Estimates from a network trained on simulations for materials that may not exist.

amorphous Si$_{0.78}$Al$_{0.18}$Ta$_{0.04}$O$_{1.93}$ was studied in ML-r²SCAN (remark: a learned potential made the glass), where its E$_{form}$ equals -2.94 eV per atom.
Within ML-r2SCAN+D3, amorphous S$_{0.6}$Ge$_{0.27}$As$_{0.13}$ (remark: a learned potential made the glass) is found to have an E$_{form}$ of -0.21 eV per atom.
amorphous Te$_{0.75}$Al$_{0.17}$As$_{0.08}$ was studied in ML-r2SCAN+D3 (remark: a learned potential made the glass), where its E$_{form}$ equals -0.07 eV per atom.
amorphous Mg42Se37Sc15Y6 oxide was studied in ML-r²SCAN (remark: a learned potential made the glass), where its E$_{form}$ equals -2.53 eV per atom.